crystal, theory, remark, energy of formation [eV per atom]
amorphous Nb0.8Si0.2O1.49N0.61, ML-r²SCAN+rVV10, a learned potential made the glass, -2.35